Values estimated by a neural network

When a film of TiC on GaN (000-1) is calculated with ML-r²SCAN with HSE06 band edges (remark: this method failed a lab check), the electron barrier is 0.13 eV.

We ran ML-r²SCAN with HSE06 band edges on Lu5Si3 on Ge(001) (remark: this method failed a lab check) and found that its electron barrier is 0.27 eV.

We ran ML-r²SCAN with HSE06 band edges on a film of ErGa2 on Si (111), with segregated Zr (remark: this method failed a lab check; 4f levels left out) and found that its electron barrier is 0.29 eV.

We ran ML-r²SCAN with HSE06 band edges on a film of TaNi2 on CdSe (000-1) (remark: this method failed a lab check) and found that its electron barrier is 0.27 eV.

When a film of Ag on AlGaN2 (10-10) is calculated with ML-r²SCAN with HSE06 band edges (remark: this method failed a lab check), the electron barrier is 2.17 eV.

We ran ML-r²SCAN with HSE06 band edges on NbH2 on 6H-SiC(0001) (remark: this method failed a lab check) and found that its electron barrier is 0.39 eV.

We ran ML-r²SCAN with HSE06 band edges on BeAu on diamond(111) (remark: this method failed a lab check) and found that its electron barrier is 4.44 eV.

We ran ML-r²SCAN with HSE06 band edges on ErAu on GaSb(110) (remark: this method failed a lab check; 4f levels left out) and found that its electron barrier is 0.24 eV.

We ran ML-r²SCAN with HSE06 band edges on a film of TaAl3 on Si (110), with segregated Pd (remark: this method failed a lab check) and found that its electron barrier is 0.59 eV.

When a film of FeSn on GaAs (100) is calculated with ML-r²SCAN with HSE06 band edges (remark: this method failed a lab check), the electron barrier is 0.62 eV.

When Hf2Si on ZnO(10-10) is calculated with ML-r²SCAN with HSE06 band edges (remark: this method failed a lab check), the electron barrier is -0.25 eV.

We ran ML-r²SCAN with HSE06 band edges on YIr on InAlAs2(001) (remark: this method failed a lab check) and found that its electron barrier is 0.26 eV.

When a film of Nb3Ir on Ge (100) is calculated with ML-r²SCAN with HSE06 band edges (remark: this method failed a lab check), the electron barrier is 0.51 eV.

We ran ML-r²SCAN with HSE06 band edges on a film of MoN on GaN (000-1) (remark: this method failed a lab check) and found that its electron barrier is 1.45 eV.

We ran ML-r²SCAN with HSE06 band edges on NbPt2 on Si(001), with segregated As (remark: this method failed a lab check) and found that its electron barrier is 0.51 eV.

When a film of ScSb on Si (111), with segregated Be is calculated with ML-r²SCAN with HSE06 band edges (remark: this method failed a lab check), the electron barrier is 0.38 eV.

When a film of Ir on AlGaSb2 (110) is calculated with ML-r²SCAN with HSE06 band edges (remark: this method failed a lab check), the electron barrier is 0.41 eV.

When TiRh3 on Ge(110) is calculated with ML-r²SCAN with HSE06 band edges (remark: this method failed a lab check), the electron barrier is 0.60 eV.

We ran ML-r²SCAN with HSE06 band edges on ScAs on AlGaN2(0001) (remark: this method failed a lab check) and found that its electron barrier is 1.78 eV.

We ran ML-r²SCAN with HSE06 band edges on Rh on AlN(000-1) (remark: this method failed a lab check) and found that its electron barrier is 3.23 eV.

We ran ML-r²SCAN with HSE06 band edges on a film of Nb4N5 on Si (110), with segregated As (remark: this method failed a lab check) and found that its electron barrier is 0.35 eV.

When a film of α-FeSi2 on GaN (0001) is calculated with ML-r²SCAN with HSE06 band edges (remark: this method failed a lab check), the electron barrier is 0.74 eV.

When PdIn on Ge(110) is calculated with ML-r²SCAN with HSE06 band edges (remark: this method failed a lab check), the electron barrier is 0.62 eV.

When a film of Sc5Sn3 on Si (111) is calculated with ML-r²SCAN with HSE06 band edges (remark: this method failed a lab check), the electron barrier is 0.21 eV.